Learned estimates of DFT results (not first-principles results).

When YB₂C (space group P4₂/mbc) is calculated with ML-r2SCAN, the ρλ figure of merit along the worst transport axis is 33.9 ×10⁻¹⁶ Ω m².
We ran ML-r2SCAN on Au₄Ir₂Ga₆InTa₂ (space group P6/mmm) and found that its lowest bare plasma energy over all polarisations is 2.68 eV.
When Al₄Tc₂LaCa (space group Amm2) is calculated with ML-r2SCAN, the imaginary dielectric function ε_2 (interband only) at 5 eV is 7.09.
When CaRb₆Cl₈ (space group R-3) is calculated with ML-r²SCAN with spin–orbit coupling, the valence-band spin-splitting constant is 0.0000 eV Å.
When Tc₉Mn₃Na₆Sb₂O₃₂ (space group P-1) (T/K = 300) is calculated with ML-r2SCAN, the median phonon scattering time for heat-carrying modes is 7.2 ps.
When CrBi₂O₆ (space group Aea2) is calculated with ML-r2SCAN, the zero-point energy (ZPE) is 60.3 meV atom⁻¹.
We ran ML-HSE06 on the (01-12) TiCuO₃ surface (space group R3c) (from the bulk band edges) and found that its CBM depth below vacuum is 4.40 eV.
When Ni₅Ge₃ (space group R-3m) is calculated with ML-r2SCAN, the sound velocity v_T (shear mode) is 2.53 km s⁻¹.
We ran ML-r2SCAN on Al₂Fe₃S₂ (space group R-3m) and found that its imaginary dielectric function ε_2 (interband only) at 1.5 eV is 16.5.
When I2Cl (space group C2/m) is calculated with ML-r²SCAN+rVV10, the gap to the next-higher conduction band is 0.61 eV.
When CsGeCdS₂ (space group P2/c) is calculated with ML-r²SCAN+rVV10 shifted to the HSE06 gap, the Abbe coefficient is 8.1.
We ran ML-r2SCAN on ScGa₃SiAgS₇ (space group P2₁3) and found that its phonon free energy at 298 K is -8 meV atom⁻¹.
When AcClI2 (space group R3m) is calculated with ML-r²SCAN+rVV10, the predicted E_g^dir is 3.91 eV.
When GaTi₈SiGe₃N₄ (space group P-3m1) is calculated with ML-r2SCAN, the density of electronic states at ε_F is 0.468 per eV per atom.
We ran ML-r2SCAN on La3Mg3PdPt2 (space group P-62m) and found that its percentage of solar radiation absorbed by an opaque slab is 38.8 %.
We ran ML-r2SCAN on a neutral vacant N site (Va_N) in Hf₄Hg₃CuN₈ (space group Cm) and found that its vacancy-induced change in total magnetic moment is 0.002 Bohr magnetons.
When Bi₂CaSe₄O₁₂ (space group P2₁/c) is calculated with ML-r2SCAN, the bulk modulus of elasticity is 40 GPa.
We ran ML-r²SCAN shifted to the HSE06 gap with spin–orbit coupling on InYS₃ (space group P2₁/m) and found that its ideal solar cell efficiency for a 0.5 μm thick absorber with direct absorption only is 5.2 %.
When Mo₂UO₈ (space group Cm) is calculated with ML-r²SCAN shifted to the HSE06 gap, the RI at 589 nm is 2.37.
We ran ML-r2SCAN on LaRu2Ti2C (space group P4/mmm) and found that its tensile modulus is 198 GPa.
We ran ML-r²SCAN with spin–orbit coupling on Cs₃KTe₂O₆ (space group P-3m1) and found that its conduction band spin-splitting energy is 0.0 meV.
We ran ML-r2SCAN on CrInGa₂S₆ (space group C2/c) and found that its phonon free energy at 200 K is 22.8 meV atom⁻¹.
We ran ML-r2SCAN on Cu₂Zr₃ (space group I4/mmm) and found that its imaginary part of the relative permittivity at 633 nm is 20.3.
We ran ML-r2SCAN on Ir₂Ga₆In₂Ca (space group Cmcm) and found that its imaginary dielectric function ε_2 (interband only) at 0.75 eV is 40.8.